Output of a DFT surrogate for real and hypothetical materials (not first-principles results).

With ML-GW (G0W0@r2SCAN), we obtain for Zr3SiAg6S11 (P21) a predicted direct band gap with SOC of 2.41 eV. Calculations on BiTePSe6S (P21) with ML-DFT-HSE06 yield a predicted direct band gap with SOC of 1.55 eV. With ML-DFT-HSE06, we obtain for CaMgK2Br6 (R3) a predicted direct band gap with SOC of 5.44 eV. With ML-DFT-HSE06, we obtain for CuBiCaS3 (P-31c) a predicted direct band gap with SOC of 1.16 eV. Calculations on SrAlSnH (P-43m) with ML-DFT-HSE06 yield a predicted direct band gap with SOC of 1.18 eV. With ML-DFT-HSE06, we obtain for CuC2N3 (Cmcm) a predicted direct band gap with SOC of 3.38 eV. With ML-DFT-HSE06, we obtain for LaHICl (R3m) a predicted direct band gap with SOC of 4.33 eV. Calculations on FrSbAt5Cl9 (Cc) with ML-r2SCAN+rVV10 yield a predicted direct band gap with SOC of 1.15 eV. Calculations on CH5NTeZn (Pbca) with ML-r2SCAN+rVV10 yield a predicted direct band gap with SOC of 3.14 eV. With ML-r2SCAN+rVV10, we obtain for Li2BaSn2S4 (C2/m) a predicted direct band gap with SOC of 1.42 eV. With ML-r2SCAN+rVV10, we obtain for InBaLiS3 (Imm2) a predicted direct band gap with SOC of 2.20 eV. With ML-DFT-r2SCAN, we obtain for IrRb2H7 (C2/c) a predicted direct band gap with SOC of 4.33 eV. With ML-DFT-HSE06, we obtain for Mn3Sc3LuCaBr12 (P21/c) a predicted direct band gap with SOC of 1.84 eV. Calculations on Cr18H36I4N8O6Co (P-1) with ML-r2SCAN+rVV10 yield a predicted direct band gap with SOC of 0.63 eV. With ML-r2SCAN+rVV10, we obtain for ThCaTl2Te4 (P2/m) a predicted direct band gap with SOC of 0.92 eV. With ML-DFT-HSE06, we obtain for NaAuMo4O14 (P21/c) a predicted direct band gap with SOC of 3.20 eV. With ML-r2SCAN+rVV10, we obtain for PaCsOF4 (C2/m) a predicted direct band gap with SOC of 3.74 eV. Calculations on Ac2O2S (C2/c) with ML-DFT-HSE06 yield a predicted direct band gap with SOC of 4.00 eV. Calculations on NbHTeSe (R3m) with ML-r2SCAN+rVV10 yield a predicted direct band gap with SOC of 1.82 eV. With ML-DFT-HSE06, we obtain for Na3Bi2Cl9 (P321) a predicted direct band gap with SOC of 3.41 eV. Calculations on ZnCeLiAs2 (P3m1) with ML-DFT-HSE06 yield a predicted direct band gap with SOC of 1.28 eV. Calculations on Pb2LiSbF8 (P2/m) with ML-r2SCAN+rVV10 yield a predicted direct band gap with SOC of 3.80 eV. Calculations on SnZn3Al4Na2Se6S6 (Fmm2) with ML-DFT-r2SCAN yield a predicted direct band gap with SOC of 2.12 eV. With ML-DFT-HSE06, we obtain for YScP2O8 (I-4m2) a predicted direct band gap with SOC of 6.67 eV.